Estimates, from a fitted model

For each compound: ML-estimated elastic constant C13 [GPa]; ML-estimated average volume per atom [Å³]; ML-estimated linear thermal expansivity [10⁻⁶ K⁻¹]
Mn<sub>5</sub>Pt<sub>3</sub> 96 14.82 14
Ga<sub>2</sub>SiS<sub>4</sub> 16.4 22.3 11
RbGa 7.0 38.3 33
YSc<sub>2</sub>B<sub>2</sub>C 44.2 14.55 7.6
Fe<sub>1.83</sub>Zn<sub>0.17</sub>O<sub>3</sub> 139 10.35 9
BaHfS<sub>3</sub>Sn<sub>2</sub>Se<sub>2</sub> 23.2 26.3 14
Al2GeO4 43.1 12.28 7.1
InAsS<sub>4</sub> 22.3 24.7 13
W5SiP2 212 14.22 7.1
Li<sub>2</sub>Co(SeO<sub>3</sub>)<sub>2</sub> 31.6 12.42 21
BaCa<sub>2</sub>P<sub>2</sub>O<sub>8</sub> (space group I4<sub>1</sub>cd) 53 12.66 13
Sr<sub>2</sub>MgSn<sub>2</sub>O<sub>7</sub> 76 13.02 10
cobalt tribromide (CoBr<sub>3</sub>) (space group R-3c) 11.8 25.7 28
Sn<sub>0.9</sub>Cu<sub>0.1</sub>O<sub>2</sub> 140 11.72 5.5
CsHBi<sub>4</sub>S<sub>3</sub>O<sub>8</sub> 18.8 18.40 17
Tb<sub>0.9</sub>Dy<sub>0.1</sub> 24.6 31.7 11
CsC3 7.9 24.5 23
Cs<sub>2</sub>Sm<sub>2</sub>Ni<sub>3</sub>C<sub>3</sub>S<sub>13</sub> 20.3 22.7 20